{"formula": "Pt3 Rh4 Te1 Y1", "sg": "P3m1, #156", "xc": "ML-r2SCAN", "C11 [GPa]": 302}
{"formula": "B4 Cs2 Hf3 In2 N6", "sg": "C2/m, #12", "xc": "ML-r2SCAN+rVV10", "visible light transmittance of a 10 nm film [%]": 57.4}
{"formula": "ScAu2Al2", "sg": "R3m", "xc": "ML-r2SCAN", "unscreened intraband plasma energy [eV]": 4.53}
{"formula": "Ba2 I1 P1", "sg": "R-3m, #166", "xc": "ML-r2SCAN+rVV10", "effective mass of holes in the c direction [m0]": 10.1}
{"formula": "Ba1 Ir1 Ni1 O6", "sg": "P312, #149", "xc": "ML-r2SCAN+U and HSE06", "highest thickness-shear piezoelectric coupling K² [%]": 0.9}
{"formula": "Ca2GdTaO6", "sg": "P21/c", "xc": "ML-r2SCAN", "largest phonon frequency in the Brillouin zone [cm-1]": 773}
{"formula": "Al2 S5 Ti1", "sg": "P-1, #2", "xc": "ML-r2SCAN shifted to the HSE06 gap", "refractive index n (λ → ∞)": 2.88}
{"formula": "Si5H10Cl2O2", "sg": "Cc", "xc": "ML-r2SCAN", "electronic band gap at the r2SCAN level without SOC [eV]": 4.82}
{"formula": "Dy1 Mg1 Po3 Rb1", "sg": "Cmcm, #63", "xc": "ML-r2SCAN+rVV10", "Debye temperature θD from the average phonon frequency [K]": 185}
{"formula": "Ta2AlPd3SeS4", "sg": "I-4m2", "xc": "ML-r2SCAN", "C11 [GPa]": 147}
{"formula": "ScTa2Ti6Fe3B10", "sg": "P3m1", "xc": "ML-r2SCAN", "interband part of Im ε(ω) at a photon energy of 5 eV": 10.2}
{"formula": "Au1 Ba3 Ca2", "sg": "Immm, #71", "xc": "ML-r2SCAN", "mean atomic volume [Å³ per atom]": 48.3}
{"formula": "Ba3 Ga3 Gd3 Pd5 Pt3", "sg": "Pnma, #62", "xc": "ML-r2SCAN", "S-wave velocity VS [km/s]": 1.58}
{"formula": "YBi4Te2", "sg": "R-3m", "xc": "ML-r2SCAN", "hyperbolic window width [eV]": 0.000}
{"formula": "MnCoMg3", "sg": "Cmcm", "xc": "ML-r2SCAN", "root mean square (RMS) electron velocity on the Fermi surface [×10⁵ m/s]": 4.56}
{"formula": "Ga1 Si2 Ti2", "sg": "C2/m, #12", "xc": "ML-r2SCAN", "interband part of Im ε(ω) at a photon energy of 2 eV": 20.6}
{"formula": "C28H26O2Po2", "sg": "P-62m", "xc": "ML-r2SCAN+rVV10 shifted to the HSE06 gap", "long-wavelength Δn": 0.29}
{"formula": "Lu2 S2 Se2 Zn1", "sg": "C2, #5", "xc": "ML-r2SCAN+rVV10", "estimated direct-gap volume deformation potential aV [eV]": 2.61}
{"formula": "Bi5 Cu1 Ga4", "sg": "P4/mmm, #123", "xc": "ML-r2SCAN", "minimum unscreened plasma energy over polarizations [eV]": 5.06}
{"formula": "Cl15 Co2 Cs2 La2 V1", "sg": "P-1, #2", "xc": "ML-r2SCAN+U+rVV10 shifted to the HSE06 gap", "real part of the refractive index for E ∥ c at 589 nm": 1.79}
{"formula": "Ca1 Mg1 N1 Ni1 Pd1", "sg": "P-3m1, #164", "xc": "ML-r2SCAN", "solar absorptance αs (opaque) [%]": 44.9}
{"formula": "C13H9MnFO5", "sg": "Cc, #9", "xc": "ML-r2SCAN+rVV10 and HSE06", "integrated molar absorption coefficient of the strongest IR band [km/mol]": 1704}
{"formula": "Ca2 Cl1 Co1 O3", "sg": "P-31c, #163", "xc": "ML-r2SCAN+U shifted to the HSE06 gap", "long-wavelength Δn": 0.108}
{"formula": "Ni1 O4 Rh2 Zr1", "sg": "Cm, #8", "xc": "ML-r2SCAN+U", "S-wave velocity VS [km/s]": 2.59}
{"formula": "Cl2 Mg2 O2", "sg": "P-3m1, #164", "xc": "ML-HSE06", "estimated lowest direct bandgap [eV]": 5.34}
{"formula": "SrNi2AsP", "sg": "I4mm", "xc": "ML-r2SCAN", "interband part of Im ε(ω) at a photon energy of 1.5 eV": 9.7}
{"formula": "F1 H1 Hf1 Se1", "sg": "R3m, #160", "xc": "ML-r2SCAN + spin-orbit coupling", "valence-band spin splitting [meV]": 91.87}
{"formula": "O6 Os2 Ti1", "sg": "P4_2/mnm, #136", "xc": "ML-r2SCAN+U", "density of states at the Fermi energy [per eV per atom]": 0.235}
{"formula": "Ag1 Ca1 Ga11", "sg": "C2/m, #12", "xc": "ML-r2SCAN", "hyperbolic window width [eV]": 0.000}
{"formula": "Cu1 O6 Ru1 Te1", "sg": "P-31c, #163", "xc": "ML-r2SCAN+U", "total magnetic moment per atom [μ_B/atom]": 0.195}
{"formula": "As1 Cd2 Ge2 N3", "sg": "C2, #5", "case": "interstitial Co atom", "xc": "ML-r2SCAN, against HSE06's band edges", "distance of the deepest charge transition level from the closer band edge [eV]": 0.319}
{"formula": "BaSrAg2As2", "sg": "P-3m1", "xc": "ML-r2SCAN", "electronic band gap at the r2SCAN level without SOC [eV]": 0.30}